Neural-network predictions (not simulated directly):

With ML-r²SCAN, we obtain for tetragonal CrN₆Sn (No. 123) an ωp,max of 1.96 eV.

With ML-r2SCAN shifted to the HSE06 gap, we obtain for monoclinic Mg₁₄ZnCuTe₄S₁₂ (No. 12) an Abbe number of 11.4.